Estimates for ideal, clean interfaces

Q: What does ML-r²SCAN+rVV10 give for F-43m ZnS(110) on P-3m1 Ag2BaS2(0001)?
A: The work of interfacial separation is 0.6 J m⁻².

Q: What does ML-r²SCAN+rVV10 give for I41/amd MoB(001) on R-3m B6As(01-12) (remark: this method failed a lab check: work of separation)?
A: The work of interfacial separation is 2.9 J m⁻².